Estimated by a model fitted to DFT

Formula & Method & Remark & Ideal work of separation [J/m^2] \\
\hline
Re(0001) coating on fluorite-structured CeO$_{2}$(110) & ML-r2SCAN+rVV10 & this method failed a lab check: a work of adhesion's change between two substrates & 1.82 \\
Fm-3m PtSn2(111) on Fm-3m Co2FeGa(111) & ML-r2SCAN+rVV10 & - & 2.8 \\
P4/mbm Nb3Si2(100) on Fm-3m Rb2Se(111) & ML-r2SCAN+rVV10 & this method failed a lab check: work of separation & 0.87 \\
monoclinic NbSb$_{2}$(10$\bar{1}$) deposited on tetragonal Sn(110) & ML-r2SCAN+rVV10 & - & 1.07 \\
P6/mmm TaB2(10-12) on I4/mmm Cs2HgO2(001) & ML-r2SCAN+rVV10 & this method failed a lab check: work of separation & 0.56 \\
Fm-3m Pd(100) on Pnma P2O5(100) & ML-r2SCAN+rVV10 & this method failed a lab check: work of separation & 0.37 \\
P-3m1 Hf2N2S(0001) on Fm-3m KF(100) & ML-r2SCAN+rVV10 & - & 0.51 \\
fcc Pt(100) deposited on tetragonal MnIr(112) & ML-r2SCAN+rVV10 & - & 4.82 \\
Im-3m Ta(100) on F-43m LiAlSi(110) & ML-r2SCAN+rVV10 & this method failed a lab check: work of separation & 3.22 \\
tetragonal Mo$_{5}$Ge$_{3}$(100) deposited on cubic HoTe(100) & ML-r2SCAN+rVV10 & - & 1.78 \\
NiAs-type RhTe(10$\bar{1}$0) deposited on monoclinic Ga$_{2}$O$_{3}$(100) & ML-r2SCAN+rVV10 & this method failed a lab check: work of separation & 0.33 \\
hexagonal TaB$_{2}$(10$\bar{1}$1) deposited on rhombohedral CuAlO$_{2}$(01$\bar{1}$2) & ML-r2SCAN+rVV10 & this method failed a lab check: work of separation & 0.99 \\
cubic TmAu(110) deposited on rhombohedral RbNdSe$_{2}$(10$\bar{1}$1) & ML-r2SCAN+rVV10 & this method failed a lab check: work of separation & 0.97 \\
P4/mmm CoPt(100) on P63/mmc Co(0001) & ML-r2SCAN+rVV10 & - & 4.15 \\
tetragonal ZnGa$_{2}$Te$_{4}$(100) deposited on h-YInO$_{3}$(10$\bar{1}$0) & ML-r2SCAN+rVV10 & - & 0.37 \\
Ag(001) on MgWO4(−111) (wolframite structure) & ML-r2SCAN+rVV10 & this method failed a lab check: a work of adhesion's change between two substrates & 0.58 \\
trigonal Pd$_{3}$P$_{2}$S$_{8}$(0001) deposited on rhombohedral RbYS$_{2}$(0001) & ML-r2SCAN+rVV10 & - & 0.31 \\
orthorhombic Ge$_{2}$ON$_{2}$(100) deposited on TiO$_{2}$(101) [I4$_{1}$/amd] & ML-r2SCAN+rVV10 & - & 2.04 \\
cubic PtAl(111) deposited on fcc Al(110) & ML-r2SCAN+rVV10 & - & 3.42 \\
rhombohedral PdCoO$_{2}$(01$\bar{1}$5) deposited on tetragonal NbPd$_{3}$(112) & ML-r2SCAN+rVV10 & - & 3.16 \\
P-4m2 InGaAs2(100) [zincblende (110)] on I-42d SiO2(100) & ML-r2SCAN+rVV10 & - & 1.09 \\
fluorite-type PtIn$_{2}$(111) deposited on fluorite CaF$_{2}$(110) & ML-r2SCAN+rVV10 & this method failed a lab check: work of separation & 0.62 \\
bcc Ta(100) deposited on cubic ZrIr$_{3}$(100) & ML-r2SCAN+rVV10 & - & 6.05 \\
cubic Pd$_{3}$Sn(110) deposited on bcc Ta(110) & ML-r2SCAN+rVV10 & - & 4.37 \\